| Compound | Symmetry | Case | Theory | Remark | Result |
|---|---|---|---|---|---|
| W$_2$ErLiO$_8$ | No. 13 | - | ML-r²SCAN | - | static k value 16 |
| Be2B2PN5 | C2 | - | ML-r²SCAN | - | shear modulus of elasticity 247 GPa |
| MoNb$_5$Ta$_6$ | No. 229 | - | ML-r²SCAN | - | K$_0$ 196 GPa |
| amorphous Ti53Si28Ta19 oxynitride with 23% N | - | - | an ML model of a learned potential | - | density ρ 4.6 g/cm^3 |
| MnTiSc$_3$P$_5$ | No. 194 | (0001)-oriented surface | ML-r²SCAN | - | E$_{vac}$ − E$_F$ 3.8 eV |
| film of W$_3$Cu on amorphous ZrO$_2$ | - | - | ML-r²SCAN | a learned potential made the glass; this method failed a lab check | metal gate effective work function 4.1 eV |
| CoMgSe$_3$ | No. 12 | neutral Co vacancy defect, in the cobalt-rich limit | ML-r²SCAN+rVV10 | - | E$_f$ 1.7 eV |
| Ga$_2$AgY$_2$ | No. 12 | - | ML-r²SCAN | - | shear modulus of elasticity 45 GPa |
| W$_2$Se$_3$O | No. 156 | Se-on-W antisite | ML-r²SCAN+rVV10 with HSE06 band edges | further charges may be stable | (0/-1) CTL above the VBM 0.9 eV |
| NiPt9In2 | P4/mmm | - | ML-r²SCAN | - | ΔH$_f$ -0.3 eV atom⁻¹ |
| Cu$_3$Gd$_2$Se$_6$O$_{18}$ | No. 14 | - | ML-r²SCAN | - | hole mass 15 m_0 |
| Au$_{21}$Mn$_{11}$ | No. 123 | neutral Mn vacancy defect, in the manganese-rich limit | ML-r²SCAN | - | E$_f$ 1.1 eV |